Li8PbO6 in R-3, interstitial Li, in the growth that favours it most by ML-r2SCAN with HSE06 band edges (remark: further charges may be stable) → formation energy with the Fermi level at midgap 0.71 eV
ThHf2Se6 in P-31m, Th on Hf's site, in the growth that favours it most by ML-r2SCAN+rVV10 with HSE06 band edges (remark: further charges may be stable) → formation energy with the Fermi level at midgap 0.46 eV
Ca2Al2Hf2O9 in Pbcn, orthorhombic, H in an interstitial position, defect formation energy minimized over growth conditions by ML-r2SCAN with HSE06 band edges (remark: further charges may be stable) → formation energy with the Fermi level at midgap 1.22 eV
MgAl2Te4 in I-4, tetragonal, Al interstitial, defect formation energy minimized over growth conditions by ML-r2SCAN+rVV10 with HSE06 band edges (remark: further charges may be stable) → formation energy with the Fermi level at midgap 1.87 eV